melt-quenched amorphous silicon lanthanum oxynitride (La/(Si+La) = 0.08, N/(N+O) = 0.19) was studied in ML-r²SCAN (remark: a learned potential made the glass), where its predicted bandgap with tail states equals 3.57 eV.
Within ML-HSE, amorphous Si12Se58Te30 (remark: a learned potential made the glass) is found to have a predicted E<sub>gap</sub> (excl. tail states) of 1.79 eV.
Within ML-r²SCAN+D3, melt-quenched amorphous Se<sub>0.49</sub>As<sub>0.31</sub>Ga<sub>0.2</sub> (remark: a learned potential made the glass) is found to have a predicted E<sub>gap</sub> (excl. tail states) of 1.60 eV.
melt-quenched amorphous germanium yttrium oxynitride (Y/(Ge+Y) = 0.18, N/(N+O) = 0.12) was studied in ML-HSE (remark: a learned potential made the glass), where its predicted bandgap with tail states equals 4.01 eV.
Within ML-r²SCAN+D3, a-Ga<sub>0.68</sub>Sb<sub>0.32</sub> (remark: a learned potential made the glass) is found to have a predicted E<sub>gap</sub> (excl. tail states) of 1.37 eV.
amorphous As27Ge18Si16S35Se4 was studied in ML-r²SCAN+D3 (remark: a learned potential made the glass), where its predicted E<sub>gap</sub> (excl. tail states) equals 1.74 eV.
Within ML-HSE, melt-quenched amorphous silicon tantalum yttrium oxynitride (Ta/(Si+Ta+Y) = 0.07, Y/(Si+Ta+Y) = 0.07, N/(N+O) = 0.21) (remark: a learned potential made the glass) is found to have a predicted bandgap with tail states of 4.10 eV.
melt-quenched amorphous Al<sub>0.47</sub>Si<sub>0.4</sub>La<sub>0.13</sub>O<sub>1.7</sub> was studied in ML-r²SCAN (remark: a learned potential made the glass), where its predicted bandgap with tail states equals 4.27 eV.
melt-quenched amorphous aluminum silicon oxynitride (Si/(Al+Si) = 0.48, N/(N+O) = 0.14) was studied in ML-r²SCAN (remark: a learned potential made the glass), where its predicted bandgap with tail states equals 3.74 eV.
Within ML-r²SCAN+D3, melt-quenched amorphous S<sub>0.79</sub>As<sub>0.18</sub>Si<sub>0.03</sub> (remark: a learned potential made the glass) is found to have a predicted E<sub>gap</sub> (excl. tail states) of 2.28 eV.
Within ML-r²SCAN, melt-quenched amorphous Ta<sub>0.47</sub>Si<sub>0.3</sub>Mg<sub>0.23</sub>O<sub>2</sub> (remark: a learned potential made the glass) is found to have a predicted bandgap with tail states of 3.83 eV.
amorphous Sb79La12Ti9 oxide was studied in ML-r²SCAN (remark: a learned potential made the glass), where its predicted bandgap with tail states equals 2.62 eV.